Machine-learning estimates, not calculations

| formula | functional | work of separation [J/m²] |
|---|---|---|
| R-3m GaGeTe(0001) on P-3m1 Ge2As2Te5(0001) | ML-r²SCAN+rVV10 | 0.29 |
| BaPd(010) (Cmcm) covered by Ag$_{2}$F(01$\bar{1}$1) (P$\bar{3}$m1) | ML-r²SCAN+rVV10 | 1.78 |
| P63/mmc MnTe(10-10) on Pm-3m LaAlO3(110) | ML-r²SCAN+rVV10 | 0.47 |
| Ti$_{2}$N(210) (P4$_{2}$/mnm) covered by WC(10$\bar{1}$1) (P$\bar{6}$m2) | ML-r²SCAN+rVV10 | 4.57 |